| Crystal | Symmetry | Case | Functional | Remark | Result |
|---|---|---|---|---|---|
| Al2GeMo7O26 | #111 | - | ML-r2SCAN meta-GGA | - | cohesive energy 5.66 eV/atom |
| KMgSb | #129 | Mg antisite on the Sb site, at the chemical potential limit most favorable to the defect | ML-r²SCAN+rVV10 with HSE06 band edges | further charges may be stable | formation energy with Fermi level at valence band top (charge 0) 2.01 eV |
| Ga2VO6 | #15 | - | ML-r²SCAN+U and HSE06 | - | strongest infrared line's intensity 1702 km/mol |
| Li4I3Cl | #216 | - | ML-r²SCAN shifted to the HSE06 gap | - | refractive index at 589 nm 1.77 |